Every entry in this file is a machine-learned estimate of what the listed functional would return, not a calculated or measured result. Some random noise has been added.

Here the segregation energy (minimum dopant energy over interface sites minus its energy within the semiconductor) for the ScAg/Si(110) interface with Be substituting for Si (remark: an idealized interface) is given by ML-predicted DFT-r2SCAN as -1.26 eV.
If ML-predicted DFT-r2SCAN is used for one B atom in an interstitial position in the interfacial region of Tl/Ge(111) (remark: an idealized interface), the resulting interfacial segregation energy (energy at the preferred interface site, taking the semiconductor interior as zero) is about -1.78 eV.
The short answer is that the ML-predicted DFT-r2SCAN dopant segregation energy (best interface site relative to the semiconductor interior, negative if the interface is preferred) for one B atom in an interstitial position at the interface between TiSi2 and SiGe(110) (remark: an idealized interface) is -4.2 eV.
Modelling Ag at an interstitial site at the junction of Y3Ge5 (AlB2 type with ordered vacancies) and Si(111) (remark: an idealized interface) with ML-predicted DFT-r2SCAN, one finds that the interfacial segregation energy (energy at the preferred interface site, taking the semiconductor interior as zero) is -0.9 eV.
Within ML-predicted DFT-r2SCAN, the dopant segregation energy (positive if the dopant prefers the semiconductor interior to every interface site) for an interstitial Pd atom at the boundary between Si(110) and a film of ScGe (remark: an idealized interface) comes to -1.68 eV.
Estimated minimum segregation energy (interface minus semiconductor interior, at the most favourable site) for In on a host lattice site at the interface of Yb (fcc) on Si(001) (remark: an idealized interface) (ML-predicted DFT-r2SCAN): -1.8 eV.
The value we adopt for the ML-predicted DFT-r2SCAN segregation energy (dopant energy at the best interface site minus that inside the semiconductor) of Ga occupying one Ge site at the interface of Ge(001) with an overlayer of Hf3Rh5 (remark: an idealized interface) is -0.31 eV.
Entry for Cr on Ge(001) with Sb on a host lattice site at the interface (remark: an idealized interface): ML-predicted DFT-r2SCAN dopant segregation energy = -1.4 eV.
Property: segregation energy (energy change on moving the dopant from inside the semiconductor to its most stable interface site); system: one N atom in place of a host Si atom located at the Si(001)/HfB2 boundary (remark: an idealized interface); ML-predicted DFT-r2SCAN value: -3.2 eV.
The entry for the Nb3Ge/SiGe(110) interface with W at an interstitial site (remark: an idealized interface) records the ML-predicted DFT-r2SCAN best-site segregation energy (interface minus semiconductor interior) as about -2.3 eV.
The table lists the ML-predicted DFT-r2SCAN dopant segregation energy (best interface site relative to the semiconductor interior, negative if the interface is preferred) for the Fe_i defect at the interface between W and Si(111) (remark: an idealized interface) as -2.7 eV.
For the segregation energy (negative when the best interface site is more stable than a site inside the semiconductor) of the V3Ge/SiGe(110) heterointerface hosting a single Pd interstitial (remark: an idealized interface), ML-predicted DFT-r2SCAN yields -1.5 eV.
As for a substitutional Ga atom at an interface site in the RhGe/Si(001) stack (remark: an idealized interface), the dopant segregation energy (best interface site relative to the semiconductor interior, negative if the interface is preferred) with ML-predicted DFT-r2SCAN comes out at -0.8 eV.
System: a single P atom replacing Si at the interface that SiGe(110) forms with Ni (fcc) (remark: an idealized interface); functional: ML-predicted DFT-r2SCAN; interfacial dopant segregation energy: -0.95 eV.
ML-predicted DFT-r2SCAN | the Cu interstitial at the junction of Ni3Sn4 and Si(111) (remark: an idealized interface) | dopant segregation energy | -1.4 eV
Question: For an extra Cr atom between lattice sites at the interface that Si(001) forms with a-Nb2O5 (remark: an idealized interface; a learned potential made the glass), what is the interface segregation energy in ML-predicted DFT-r2SCAN? Answer: 0.2 eV.
